{"compound": "Y₂GeO", "space_group": "R3̄m, no. 166", "method": "ML-r2SCAN+rVV10", "estimated band gap [eV]": 0.00}
{"compound": "Ca4Se3", "space_group": "R-3m", "system": "(10-17) surface", "method": "ML-r2SCAN meta-GGA", "work function [eV]": 2.62}